Within ML-r2SCAN+rVV10 with HSE06 band edges, BaBr$_{2}$ (100)/SrGd$_{2}$O$_{4}$ (100) (remark: 4f levels left out) is found to have a conduction offset (film less substrate) of -0.96 eV.
Within ML-r2SCAN+rVV10 with HSE06 band edges, Ga$_{2}$AsP (100) [zincblende (110)]/Rh$_{2}$O$_{3}$ (100) is found to have a conduction offset (film less substrate) of -0.02 eV.
Within ML-r2SCAN+rVV10 with HSE06 band edges, AgCuS (110)/SnTe (110), fit 4 is found to have a conduction offset (film less substrate) of 0.47 eV.
Within ML-r2SCAN+rVV10 with HSE06 band edges, FeP$_{2}$ (001)/AlNbO$_{4}$ (20$\bar{1}$) is found to have a conduction offset (film less substrate) of -0.57 eV.
Within ML-r2SCAN+rVV10 with HSE06 band edges, RuSi (100)/hexagonal CdSe (11$\bar{2}$0), fit 2 is found to have a conduction offset (film less substrate) of 0.24 eV.
Within ML-r2SCAN+rVV10 with HSE06 band edges, Sb$_{2}$S$_{3}$ (100)/CdCN$_{2}$ (11$\bar{2}$0) is found to have a conduction offset (film less substrate) of -2.08 eV.
RbSmS$_{2}$ (10$\bar{1}$4)/Sm$_{2}$O$_{2}$S (0001) was studied in ML-r2SCAN+rVV10 with HSE06 band edges (remark: 4f levels left out), where its conduction offset (film less substrate) equals -0.45 eV.
Within ML-r2SCAN+rVV10 with HSE06 band edges, CaWO$_{4}$ (001)/LiF (100) is found to have a conduction offset (film less substrate) of -4.41 eV.